Neural-network predictions for real and hypothetical materials (not first-principles results).

Compound, Method, Remark, Result
Si0.75Ge0.125Sn0.125/Si on Si0.9375Sn0.0625(001), ML-HSE06 with spin–orbit coupling, this method failed a lab check, band offset VBM(Si0.75Ge0.125Sn0.125) − VBM(Si) 0.4 eV
interface of AlxGa1−xP (x = 0.75) with AlxGa1−xSb (x = 0.5) grown on GaAs0.625P0.375(001), ML-HSE06 with spin–orbit coupling, this method failed a lab check, band offset VBM(Al0.75Ga0.25P) − VBM(Al0.5Ga0.5Sb) -1.8 eV
InAs0.375P0.625/AlP on GaAs(001), ML-HSE06 with spin–orbit coupling, this method failed a lab check, band offset VBM(InAs0.375P0.625) − VBM(AlP) 0.9 eV
HgTe/CdSe0.5625Te0.4375 on CdTe(001), ML-HSE06 with spin–orbit coupling, this method failed a lab check, band offset VBM(HgTe) − VBM(CdSe0.5625Te0.4375) 0.6 eV
interface of InxAl1−xAs (x = 0.125) with Cd0.0625Mg0.9375S0.8125Se0.1875 grown on Ge(110), ML-HSE06 with spin–orbit coupling, this method failed a lab check, band offset VBM(In0.125Al0.875As) − VBM(Cd0.0625Mg0.9375S0.8125Se0.1875) 2.1 eV
interface of InAs with In0.125Al0.875As0.25Sb0.75 grown on InP(001), ML-HSE06 with spin–orbit coupling, this method failed a lab check, band offset VBM(InAs) − VBM(In0.125Al0.875As0.25Sb0.75) -0.2 eV
In0.5625Al0.4375P/In0.875Ga0.125As0.0625P0.9375 on GaAs(110), ML-HSE06 with spin–orbit coupling, this method failed a lab check, band offset VBM(In0.5625Al0.4375P) − VBM(In0.875Ga0.125As0.0625P0.9375) -0.4 eV
interface of HgxZn1−xTe (x = 0.5) with CdS0.1875Se0.0625Te0.75 grown on GaSb(001), ML-HSE06 with spin–orbit coupling, this method failed a lab check, band offset VBM(Hg0.5Zn0.5Te) − VBM(CdS0.1875Se0.0625Te0.75) 0.4 eV
interface of ZnxMg1−xSe (x = 0.4375) with ZnxCd1−xSe (x = 0.875) grown on InP(001), ML-HSE06 with spin–orbit coupling, this method failed a lab check, band offset VBM(Zn0.4375Mg0.5625Se) − VBM(Zn0.875Cd0.125Se) -0.6 eV
interface of InxAl1−xSb (x = 0.0625) with AlxGa1−xSb (x = 0.5625) grown on AlSb(001), ML-HSE06 with spin–orbit coupling, this method failed a lab check, band offset VBM(In0.0625Al0.9375Sb) − VBM(Al0.5625Ga0.4375Sb) -0.2 eV
interface of In0.9375Ga0.0625As0.9375Sb0.0625 with HgxCd1−xSe (x = 0.3125) grown on GaSb(001), ML-HSE06 with spin–orbit coupling, this method failed a lab check, band offset VBM(In0.9375Ga0.0625As0.9375Sb0.0625) − VBM(Hg0.3125Cd0.6875Se) 0.6 eV
interface of In0.1875Ga0.8125As0.5625Sb0.4375 with InxAl1−xAs (x = 0.4375) grown on InP(001), ML-HSE06 with spin–orbit coupling, this method failed a lab check, band offset VBM(In0.1875Ga0.8125As0.5625Sb0.4375) − VBM(In0.4375Al0.5625As) 0.7 eV